formula, theory, remark, electron barrier [eV]
a-Ti₀.₉Ca₀.₁O₁.₉/GaN, ML-r2SCAN with hybrid band edges, a learned potential made the glass; this method failed a lab check, 0.72
a-ZnO/Si, ML-r2SCAN with hybrid band edges, a learned potential made the glass; this method failed a lab check, -0.93
a-Hf₀.₈Sc₀.₂O₁.₁₆N₀.₅/4H-SiC, ML-r2SCAN with hybrid band edges, a learned potential made the glass; this method failed a lab check, 0.14
a-Ta₀.₆Ti₀.₄O₂.₃/Ge, ML-r2SCAN with hybrid band edges, a learned potential made the glass; this method failed a lab check, 1.39
a-Mg₀.₆Zr₀.₄O₁.₄/4H-SiC, ML-r2SCAN with hybrid band edges, a learned potential made the glass; this method failed a lab check, 0.46
amorphous Hf0.8Sc0.2O1.38N0.35 on 3C-SiC, ML-r2SCAN with hybrid band edges, a learned potential made the glass; this method failed a lab check, 1.96
a-Sn₀.₈Ga₀.₂O₁.₉/single-layer WSe₂, ML-r2SCAN with hybrid band edges, a learned potential made the glass; this method failed a lab check, -1.85
amorphous Be0.9Zr0.1O1.1 on SiGe, ML-r2SCAN with hybrid band edges, a learned potential made the glass; this method failed a lab check, 2.94
a-PrAlO₃/GaN, ML-r2SCAN with hybrid band edges, a learned potential made the glass; this method failed a lab check; 4f levels left out, 1.94
a-Ti₀.₉Sn₀.₁O₂/single-layer MoS₂, ML-r2SCAN with hybrid band edges, a learned potential made the glass; this method failed a lab check, 0.41
a-Ge₀.₈Zn₀.₂S₁.₈/InAlAs₂, ML-r2SCAN with hybrid band edges, a learned potential made the glass; this method failed a lab check, 1.17
a-Sn₀.₉La₀.₁O₁.₄₂N₀.₃₅/4H-SiC, ML-r2SCAN with hybrid band edges, a learned potential made the glass; this method failed a lab check, -1.59
a-P₀.₉Sr₀.₁O₂.₃₅/GaN, ML-r2SCAN with hybrid band edges, a learned potential made the glass; this method failed a lab check, 4.72
a-Si₀.₇Zr₀.₃O₂/GaN, ML-r2SCAN with hybrid band edges, a learned potential made the glass; this method failed a lab check, 3.18
a-Ti₀.₈Ba₀.₂O₁.₅₄N₀.₁₇/4H-SiC, ML-r2SCAN with hybrid band edges, a learned potential made the glass; this method failed a lab check, -0.39
a-Ba₂Y₂O₅/4H-SiC, ML-r2SCAN with hybrid band edges, a learned potential made the glass; this method failed a lab check, -0.29
a-Be₀.₉Hf₀.₁O₁.₁/Ge, ML-r2SCAN with hybrid band edges, a learned potential made the glass; this method failed a lab check, 3.78
amorphous Ta0.9La0.1O2.4 on monolayer MoS2, ML-r2SCAN with hybrid band edges, a learned potential made the glass; this method failed a lab check, 1.31
a-Hf₂Tb₂O₇/4H-SiC, ML-r2SCAN with hybrid band edges, a learned potential made the glass; this method failed a lab check; 4f levels left out, 0.43
a-Ba₀.₇Sr₀.₃O/4H-SiC, ML-r2SCAN with hybrid band edges, a learned potential made the glass; this method failed a lab check, -0.65
a-Ga₀.₉Al₀.₁O₁.₀₉N₀.₂₇/4H-SiC, ML-r2SCAN with hybrid band edges, a learned potential made the glass; this method failed a lab check, -1.07
amorphous Dy0.8Al0.2O1.09N0.27 on monolayer MoS2, ML-r2SCAN with hybrid band edges, a learned potential made the glass; this method failed a lab check; 4f levels left out, 2.86
a-TiZrO₄/single-layer MoS₂, ML-r2SCAN with hybrid band edges, a learned potential made the glass; this method failed a lab check, 1.00
a-Ta₀.₈Ba₀.₂O₂.₂/single-layer MoS₂, ML-r2SCAN with hybrid band edges, a learned potential made the glass; this method failed a lab check, 1.79
amorphous Sn0.6Zr0.4O2 on Ge, ML-r2SCAN with hybrid band edges, a learned potential made the glass; this method failed a lab check, 0.43
amorphous Nb0.9Mg0.1O1.43N0.61 on 4H-SiC, ML-r2SCAN with hybrid band edges, a learned potential made the glass; this method failed a lab check, -0.74
a-Al₀.₈La₀.₂O₀.₉₁N₀.₃₉/single-layer MoTe₂, ML-r2SCAN with hybrid band edges, a learned potential made the glass; this method failed a lab check, 1.90
a-Ta₀.₇Ti₀.₃O₂.₃₅/single-layer MoTe₂, ML-r2SCAN with hybrid band edges, a learned potential made the glass; this method failed a lab check, 0.27
a-Ta₂O₅/single-layer WS₂, ML-r2SCAN with hybrid band edges, a learned potential made the glass; this method failed a lab check, 0.65
a-B₀.₇Er₀.₃O₁.₅/GaN, ML-r2SCAN with hybrid band edges, a learned potential made the glass; this method failed a lab check; 4f levels left out, 3.47
amorphous Sc0.8Si0.2O1.16N0.29 on GaN, ML-r2SCAN with hybrid band edges, a learned potential made the glass; this method failed a lab check, 1.81
a-B₂Ge₂O₇/SiGe₃, ML-r2SCAN with hybrid band edges, a learned potential made the glass; this method failed a lab check, 2.49